Surrogate-model predictions

estimated HSE06 gives the B_Si substitutional defect in the first coordination shell of the C_Zr substitutional defect in zircon, ZrSiO4 a complex binding energy for total charge -1 of 0.46 eV.
ML-predicted r2SCAN predicts that Ti on Si moving with a neighbouring V_Si carrying total charge +1 in SiC (F-43m) (3C) has a rate-limiting migration barrier of 6 eV.
estimated HSE06 gives diffusing Mn interstitials, q = +2 in HfO2 (Pca21) (polar orthorhombic) a diffusion barrier of 2.86 eV.
surrogate HSE06 gives the first-neighbour pair formed by substitutional Mg on the B site and Zr on the B sublattice in h-BN (P63/mmc) (remark: shallow levels aren't counted) a +2/+1 level below the conduction band minimum of 5.09 eV.
ML-HSE06 gives the S_O-Cu_i complex in α-Al2O3 a pair binding energy at total charge +1 of 0.58 eV.
surrogate HSE06 predicts that Na at an interstitial site with the F interstitial as its nearest neighbour in rutile SnO2 has a charge-conserving binding energy for F_i(-1) + Na_i(+1) → F_i–Na_i(0) of 0.77 eV.
ML-r2SCAN gives the Fe_Ge-V_Ge pair carrying total charge -4 in GeO2 (rutile) a hopping barrier for long-range diffusion of 2.59 eV.
ML-predicted HSE06 predicts that the Be-on-Ga substitution and the Sc-on-Ga substitution on neighbouring sites in β-Ga2O3 has a binding energy (Fermi level at the host's own trapped hole's level) of 0.15 eV.
ML-estimated r2SCAN gives Ti migration by the interstitial mechanism in InP (F-43m) (zinc-blende, charge +3) a rate-limiting migration barrier of 1.64 eV.
ML-predicted HSE06 predicts that interstitial Ga directly beside the N monovacancy in wurtzite GaN has a complex binding energy, v_N(-1) + Ga_i(+1) + e⁻ → v_N–Ga_i(-1) of 3.41 eV.
estimated HSE06 gives Nb substituting for Si paired with interstitial F in alpha-quartz SiO2 (P3221) (remark: shallow levels aren't counted) an energy of the +1/0 transition above the valence band top of 0.6 eV.
estimated HSE06 predicts that the Be_Ti-Sb_Sr pair in antiferrodistortive SrTiO3 has a binding energy (positive if they attract) (Be_Ti(-2) + Sb_Sr(+1) → Be_Ti–Sb_Sr(-1)) of 0.3 eV.
ML-HSE06 gives the Ti_B-O_i pair in zinc-blende BAs a E_B (neutral) of 0.46 eV.
surrogate HSE06 predicts that the Ba_Zr-Cl_O pair in monoclinic ZrO2 (P21/c) (remark: shallow levels aren't counted) has a location of ε(+3/+1) above the valence band edge of 0.75 eV.
ML-estimated HSE06 gives the C_Mo-F_i complex in 2H-MoS2 (P63/mmc) (remark: shallow levels aren't counted) a 0/-1 ionization level above the VBM of 0.13 eV.
surrogate r2SCAN gives interstitial W atoms [0] in Si (Fd-3m) (diamond-cubic) a long-range migration barrier of 1.9 eV.
estimated HSE06 gives a complex of Ga on the Mg sublattice and the N interstitial at nearest-neighbour separation in MgO (Fm-3m) (remark: shallow levels aren't counted) a +3/+2 charge-state transition energy above the VBM of 0.66 eV.
estimated HSE06 gives Zr on La's site next to interstitial H in hexagonal La2O3 (P-3m1) (remark: shallow levels aren't counted) an energy of the 0/-1 transition below the conduction band bottom of 0.34 eV.
ML-HSE06 gives Be on In's site next to Ca on In's site in bixbyite In2O3 (remark: shallow levels aren't counted) a 0/-1 thermodynamic level below the CBM of 1.09 eV.
ML-predicted HSE06 gives substitutional As on the Ge sublattice paired with substitutional Te on the Ge sublattice in diamond-cubic Ge (Fd-3m) (remark: shallow levels aren't counted) a CBM-referenced depth of ε(+2/+1) of 0.54 eV.
ML-estimated HSE06 gives the Ca_W-Ga_W complex in 2H-WS2 (remark: shallow levels aren't counted) a (0/-1) level measured from the valence band maximum of 0.31 eV.
ML-predicted HSE06 predicts that the N-on-As substitution with an interstitial Mn atom as its nearest neighbour in zinc-blende GaAs (F-43m) has a E_B (neutral) of 0.35 eV.
ML-predicted HSE06 predicts that the Be_i-H_i complex in β-Si3N4 (remark: shallow levels aren't counted) has a transition level below conduction band (+1/-1) of 1.3 eV.
ML-estimated HSE06 predicts that the P_Ga-F_i complex in zinc-blende GaSb has a binding energy (positive if they attract) (P_Ga(0) + F_i(-1) → P_Ga–F_i(-1)) of 0.34 eV.
ML-predicted HSE06 gives the +1 state of P_i in AlN (wurtzite) a migration barrier of 1.21 eV.
ML-r2SCAN gives W atom at an interstitial site [+1] in zinc-blende CdTe a migration enthalpy of 0.63 eV.
surrogate HSE06 gives Hf migration by the vacancy mechanism in YOF (R-3m) (rhombohedral, on Y's site, paired with a vacancy of Y, charge -2) a migration enthalpy of 3.28 eV.
ML-HSE06 predicts that P on O's site next to interstitial K in HfZrO4 (Pc) (an ordered alloy) has an energy released by the reaction P_O(+3) + K_i(+1) → P_O–K_i(+4) of -0.13 eV.
ML-r2SCAN gives mobile interstitial N in Co (P63/mmc) (hcp) a migration barrier of 1.23 eV.
surrogate r2SCAN predicts that P migration by the interstitial mechanism in Cu2O (Pn-3m) (cuprite, charge -1) has an energy barrier for diffusion (excluding formation) of 0.75 eV.
ML-predicted HSE06 predicts that Cl on F's site next to O on F's site in fluorite CaF2 has a binding energy of the +3 complex of 0.65 eV.
surrogate HSE06 gives Y on Ge's site next to a vacancy of Si in zinc-blende SiGe (an ordered alloy) (remark: shallow levels aren't counted) a ε(0/-1) above the valence band maximum of 0.47 eV.